Estimates, from a fitted model

Lab notebook, p. 12: Mg0.79Sn0.21O, ML-estimated band gap = 3.69 eV
Nominal ML-estimated elastic modulus of RhSi4: 230 gigapascals
The ML-estimated formation enthalpy of Na3VBi3Pb2O14 at room temperature is -1.44 eV/atom.
Property summary for PbTe0.45Al0.05Se0.35S0.15: ML-estimated band gap, 0.56 electron volts.
The ML-estimated bandgap of In8S2.39Te12.61 is 0.72 electron volts (room temperature).
Does anyone have the ML-estimated fundamental band gap of Na0.9Cs2.1SmS3 handy?
It's 3.18 eV.
The ML-estimated elastic stiffness constant C12 of Au0.42V0.58 is on the order of 102 GPa.
BiK2CsF6 (ML-estimated forbidden gap: 5.21 eV)